Surrogate-model predictions for known or invented materials (not simulated directly):

PbHfS3 [P-3m1] by ML-HSE06+D3 => estimated energy band gap 1.63 eV
AgHgTeCl [Pbam] by ML-hybrid DFT (HSE06) => estimated energy band gap 1.90 eV
InCu3Te4 [P-43m] by ML-hybrid DFT (HSE06) => estimated energy band gap 0.00 eV
La4ON2 [F-43m] by ML-hybrid DFT (HSE06) => estimated energy band gap 0.00 eV
Ag3P2RhSe2O6 [Cc] by ML-GW (G₀W₀@r2SCAN) => estimated energy band gap 2.29 eV
LiMnSn6O16 [Pmmm] by ML-hybrid DFT (HSE06) => estimated energy band gap 1.42 eV
AlPuO3 [Pnma] by ML-hybrid DFT (HSE06) => estimated energy band gap 2.79 eV
Na4Y3US8 [R-3m] by ML-hybrid DFT (HSE06) => estimated energy band gap 0.97 eV
Bi3NO7 [C2221] by ML-DD-RSH-CAM with spin-orbit coupling => estimated energy band gap 2.93 eV
Rb2CuVO4 [C2/m] by ML-DD-r2SCANH => estimated energy band gap 5.03 eV
Cs3IrO5 [Immm] by ML-hybrid DFT (HSE06) => estimated energy band gap 1.66 eV
Ca2NdNbO6 [Pc] by ML-hybrid DFT (HSE06) (remark: 4f levels left out) => estimated energy band gap 5.25 eV
Hg2Cd2GeS6 [Cc] by ML-hybrid DFT (HSE06) => estimated energy band gap 1.86 eV
Ba2Y2O5 [C2/m] by ML-hybrid DFT (HSE06) => estimated energy band gap 4.33 eV
Ga2OF4 [I41/acd] by ML-hybrid DFT (HSE06) => estimated energy band gap 5.57 eV
CsNaLi4Se2S [C2/m] by ML-hybrid DFT (HSE06) => estimated energy band gap 3.59 eV
CdCu2S2 [I41/amd] by ML-hybrid DFT (HSE06) => estimated energy band gap 2.15 eV
La2Ti2ZnSn3Rh [I-4m2] by ML-hybrid DFT (HSE06) => estimated energy band gap 0.00 eV
Ta2Sb2TeWO16 [P21/c] by ML-hybrid DFT (HSE06) => estimated energy band gap 3.56 eV
Sr2SmBiO6 [P21/c] by ML-hybrid DFT (HSE06) (remark: 4f levels left out) => estimated energy band gap 3.67 eV
LiMg2GaS4 [I-42m] by ML-evGW0 => estimated energy band gap 5.39 eV
Cs3Ga3Cu3Bi4P3 [P-31m] by ML-hybrid DFT (HSE06) => estimated energy band gap 0.12 eV
AlSnSe2 [I4/mcm] by ML-hybrid DFT (HSE06) => estimated energy band gap 0.00 eV
C6H3ClF5N [P-1] by ML-hybrid DFT (HSE06) => estimated energy band gap 4.93 eV
Li12Ag4Sn3Ge [P4/mmm] by ML-hybrid DFT (HSE06) => estimated energy band gap 0.00 eV
AgHg2InS4 [I-4] by ML-hybrid DFT (HSE06) => estimated energy band gap 0.84 eV
NaAgHfSeS2 [P21/m] by ML-hybrid DFT (HSE06) => estimated energy band gap 1.44 eV
Sr3Mg3Sb3Pd2Cl7 [P63mc] by ML-hybrid DFT (HSE06) => estimated energy band gap 0.92 eV
K2RbTlMoAs2O11 [P21/c] by ML-hybrid DFT (HSE06) => estimated energy band gap 3.71 eV
S16H10F10KNO [P-1] by ML-hybrid DFT (HSE06) => estimated energy band gap 3.75 eV
InAlHfO5 [P-1] by ML-hybrid DFT (HSE06) => estimated energy band gap 4.70 eV
Cu2GaIr [R-3m] by ML-hybrid DFT (HSE06) => estimated energy band gap 0.00 eV